ML estimates for materials that may not exist (not first-principles results):

- K4 Te4 Zr1 (space group #137): ML-r2SCAN+rVV10 average LTC at 300 K excluding isotope scattering, from r2SCAN Boltzmann transport calculations 0.5 W/(m·K)
- BaZnAsH (space group P4/nmm), (101) surface, from the bulk band edges: ML-HSE06 hybrid DFT ionisation energy 3.8 eV
- Hf₀.₄₈Al₀.₄₃Zr₀.₀₉O₀.₈₇₄N₀.₆₀₇ glass: ML-r2SCAN meta-GGA (remark: a learned potential made the glass) DC dielectric constant 18
- amorphous HfSiO₄ with an Ir₃Al metal gate: ML-r2SCAN meta-GGA (remark: a learned potential made the glass) W_sep (unrelaxed) 1.4 J m⁻²
- ordered Sn₀.₁₂₅Ge₀.₅Si₀.₃₇₅ (space group #38): ML-r2SCAN+rVV10 K0 77 GPa
- Be1 Li1 Mg1 Sc1 Se5 Zn1 (space group #1), point defect N_Se: ML-r2SCAN with HSE06 band edges (remark: further charges may be stable) acceptor level (0/-) above Ev 0.2 eV
- CdCN₂(011̄2)/tetragonal BaTiO₃(110) heterojunction: ML-r2SCAN+rVV10 with HSE06 band edges band offset VBM(film) − VBM(substrate) 1.3 eV
- Ge2 Sc3(201) (space group #127): ML-r2SCAN meta-GGA work function φ 3.9 eV
- 72.4Al₂O₃·27.6TiO₂ glass: ML-r2SCAN+rVV10 (remark: a learned potential made the glass) density 3.3 g/cm^3
- O8 P2 Pa1 V1 (space group #164): ML-r2SCAN+U effective mass (holes) 11 m_0
- GaTaMoO6 (space group Pc): ML-r2SCAN+U and HSE06 high-frequency dielectric constant 5.5
- Ca8Mg2In (space group Imm2): ML-r2SCAN meta-GGA bare plasma frequency ωpl 2.4 eV
- As₂₉Sb₄₃Se₂₈ glass: ML-r2SCAN with HSE06's shift (remark: a learned potential made the glass; this method failed a lab check) predicted Tauc bandgap Eg 0.5 eV
- Ga1 Ge1 V1 (space group #43): ML-r2SCAN+rVV10 elastic shear modulus 95 GPa
- Au1 Ca2 (space group #139): ML-r2SCAN meta-GGA (remark: without LO-TO splitting) maximum zone-center phonon frequency (no LO-TO splitting) 185 cm^-1
- H6 Mn1 Yb2 (space group #225): ML-HSE06 hybrid DFT high-frequency dielectric constant 6.5
- amorphous Co65B18Ta9Cr8: ML-r2SCAN meta-GGA (remark: a learned potential made the glass; the modulus is about 15% above a fully relaxed glass's) Young's modulus E 181 GPa
- monolayer arsenene on VTe2: ML-r2SCAN+rVV10 Wad (unrelaxed) 0.3 J m⁻²
- hexagonal thulium manganite (space group #185): ML-r2SCAN+U and HSE06 static dielectric constant κ 14
- Ge₁₆As₇P₆₂Se₁₅ glass: ML-r2SCAN+rVV10 (remark: a learned potential made the glass) density 3.4 g/cm^3
- Al1 Mg1 Pt2 (space group #139): ML-r2SCAN+rVV10 ΔHf -1.0 eV/atom
- Al1 Bi2 Ga1 Mg4 Te4(101) (space group #1): ML-r2SCAN+rVV10 ionisation energy 5.1 eV
- P1 Pd4 Sn7 (space group #215): ML-DFT (PBEsol) intrinsic resistivity at 300 K 22 μΩ-cm
- Xe(100)/InGaAs₂(100) [zincblende (110)] heterojunction: ML-r2SCAN+rVV10 with HSE06 band edges band offset VBM(film) − VBM(substrate) -3.3 eV
- fluorite calcium fluoride, point defect In_Ca: ML-PBE0 (remark: further charges may be stable) acceptor level (0/-) above Ev 8.2 eV
- Al3 Co4 Zn1 (space group #229): ML-r2SCAN meta-GGA predicted E_gap 0.0 eV
- P4/mmm NbRu(110) on Fm-3m Na2Te(111): ML-r2SCAN+rVV10 with HSE06 band edges (remark: this method failed a lab check) φBn 0.1 eV
- Rb2LiIrF6 (space group P21): ML-r2SCAN meta-GGA predicted E_gap 3.0 eV
- β-AlIn₀.₂₅Ga₀.₇₅O₃/β-Al₀.₂₅In₀.₂₅Ga₁.₅O₃ (substrate: β-In₀.₂₅Ga₁.₇₅O₃(2̄01)): an ML model of a dielectric-dependent hybrid + SOC (remark: this method failed a lab check) band offset CBM(second layer) − CBM(first layer) -0.5 eV
- Sr₂N (strontium subnitride) (space group #166): ML-r2SCAN+rVV10 (remark: without LO-TO splitting) maximum zone-center phonon frequency (no LO-TO splitting) 366 cm^-1
- Cd2 Mg3 Te6 (space group #146), absolute temperature 300 K: ML-r2SCAN+rVV10 isotopically pure lattice thermal conductivity 1.9 W/(m·K)
- amorphous Si55B31Cr14 oxynitride with 50% N: ML-r2SCAN meta-GGA (remark: a learned potential made the glass) DC dielectric constant 6.7